Compound  Symmetry  Case  Method  Remark  Result
MgSi  I4₁/acd  -  ML-DFT (r2SCAN)  -  modulus of rigidity (G) 30.8 GPa
TaPt₂ contact on Si(111), with Mg segregated at the interface  -  -  ML-r2SCAN with HSE06 band edges  this method failed a lab check  Ec − EF at the interface 0.63 eV
a-SiO₂/a-HfO₂ heterostructure with a ternary oxide interlayer of 75 cation% Pa and 25 cation% Rb  -  -  ML-DFT (r2SCAN)  a learned potential made the glass; this method failed a lab check; the HfO2 is largely crystalline  ΔVT -0.600 V
Sr₃AlN(110) surface  Pm-3m  -  ML-r2SCAN+rVV10  -  surface energy per unit area 0.65 J/m2
melt-quenched amorphous Si₀.₇₅Al₀.₁₉B₀.₀₆OxNy (N/(N+O) = 0.14)  -  -  ML-r2SCAN+rVV10  a learned potential made the glass  formation energy relative to the pure elements -2.65 eV atom⁻¹
Hf2OBr  I41/amd  -  ML-DFT (r2SCAN)  -  E_form -1.66 eV atom⁻¹
K₂Na₂ZnAs₂  P-1  -  ML-r2SCAN+rVV10  -  predicted electronic band gap 0.91 eV
luzonite-type In₀.₂₅Ga₀.₇₅N  -  Si_Ga defect  ML-r2SCAN with HSE06 band edges  further charges may be stable  donor level (+1/0) above Ev 2.10 eV
Pd solute in Mo at 600 K  -  -  ML-DFT (r2SCAN)  -  free energy of grain boundary segregation -1.17 eV
MnTe₃  Cmcm  -  ML-DFT (r2SCAN)  -  bulk modulus B0 28.5 GPa
Rh(001) deposited on Ta₂O₅(110)  -  -  ML-r2SCAN+rVV10 with HSE06 band edges  -  Ec − EF at the interface 2.04 eV
NaRb₂UCl₆  C2/m  -  ML-r2SCAN+U  -  electron effective mass 1.01 m_0
a-SiO₂/a-HfO₂ heterostructure with a ternary oxide interlayer of 50 cation% Ag and 50 cation% Dy  -  -  ML-DFT (r2SCAN)  a learned potential made the glass; this method failed a lab check; the HfO2 is largely crystalline  ΔVT -0.835 V
Mg₅NiN₂  P6/mmm  -  ML-DFT (r2SCAN)  -  predicted electronic band gap 0.00 eV
O₁₄H₂₂N₂Sn  I4/mmm  -  ML-r2SCAN+rVV10  -  electron effective mass 0.61 m_0
V2GaNiRh4  P-6  -  ML-DFT (r2SCAN)  -  bulk modulus B0 237 GPa
ordered BaIn₀.₅Al₀.₅  Imm2  -  ML-DFT (r2SCAN)  -  E_form -0.37 eV atom⁻¹
Pt3Hg2Se  I4/mmm  -  ML-DFT (r2SCAN)  -  modulus of rigidity (G) 21.1 GPa
CuAu₂SbO₄(101) surface  P1  -  ML-DFT (r2SCAN)  -  surface energy per unit area 0.40 J/m2
CuAuGeSe3  Pca21  at 300 K  ML-r2SCAN+rVV10  -  isotopically pure κph 1.03 W/m-K
amorphous In0.8Nb0.2O1.7 on SiGe  -  -  ML-r2SCAN with hybrid band edges  a learned potential made the glass; this method failed a lab check  CBO (In₀.₈Nb₀.₂O₁.₇ minus SiGe) -0.62 eV
Nb₂Co  Pnnm  Va_Nb (q = 0) defect, under niobium-rich conditions  ML-DFT (r2SCAN)  -  defect formation enthalpy ΔHf 2.83 eV
YAl₃Te₆  P-31c  -  ML-hybrid DFT (HSE06)  -  optical dielectric constant 6.27
In₄NiPt  I422  -  ML-DFT (r2SCAN)  -  E_form -0.30 eV atom⁻¹